These calculated values have been blurred a little, so none is exact.

Going by approximate r²SCAN+rVV10 with HSE06 band edges, the conduction band discontinuity ΔE_c (positive if higher in ThCu2P2) for P-3m1 ThCu2P2(0001)/Pnma lead bromide (001) should be about -0.5 eV.
We report the approximate hybrid DFT (HSE06) metastable acceptor ionization energy (0/-1) for the gallium–vacancy complex (Ga(Zn)–V(In)) in InGaZnO4 (P2/m, #10, ordered arrangement of the alloy atoms) (remark: Ga_Zn–v_In(0) can rearrange into a lower defect; Ga_Zn–v_In can rearrange into a lower defect) as about 0.8 eV.
Property: free energy of grain boundary segregation; system: the La impurity in Pt at T = 900 K; approximate DFT (r2SCAN) value: about -1.1 eV.
At the approximate DFT (r2SCAN) level, the work per unit area to separate the interface without relaxation for In3Hf on amorphous HfSiO4 (remark: a learned potential made the glass) is 0.18 J m⁻².
With exchange and correlation described by approximate DFT (r2SCAN), the upper bound to the energy barrier for migration in three dimensions for Zn migration by the interstitial mechanism in ZrSiO4 (I41/amd, zircon-type, charge +2) is 1.8 eV.
For the pair binding energy (neutral defects, positive = bound) of the magnesium–silicon complex (Mg(In)–Si(In)) in c-In2O3, approximate hybrid DFT (HSE06) yields 2.40 eV.
Within approximate DFT (r2SCAN), the ΔE_m for 3D migration for interstitial chromium diffusion in rock salt MgO (Fm-3m, #225, charge state +3, unpaired electrons: 3) (remark: 1 of the search's elastic bands or relaxations gave no result, which could hide a lower path; In r2SCAN a form with the displaced host atom further from the guest, or the host further rearranged, lies up to 0.8 eV below the lowest compact form) comes to about 1.27 eV.
Modelling Tc in Ni at 650 K with approximate DFT (r2SCAN), one finds that the free energy of grain boundary segregation is 0.1 eV.
With approximate hybrid DFT (HSE06), the metastable (+2/+1) thermodynamic transition level above the valence band edge for F on O's site next to a vacancy of Sr in tetragonal SrTiO3 (I4/mcm) (remark: sensitive to the host's soft mode; the perfect host can distort, which the reference lacks; the host may rearrange around F_O–v_Sr(+2); a lower state of F_O–v_Sr(+2) may be missing) is about 1.0 eV.
